Values estimated by a neural network for known or invented materials:

We ran ML-r2SCAN+rVV10 shifted to the HSE06 gap on MgBeP4O12 (space group C2221) and found that its RI at 589 nm (along c) is 1.6. We ran ML-r2SCAN with HSE06 band edges on an yttrium atom occupying a zinc lattice site (Y_Zn) in BaZn2O3 (space group Immm, #71) (in the growth regime where the defect forms most readily) (remark: further charges may be stable) and found that its defect formation energy at the valence band maximum (q = 0) is 2.1 eV.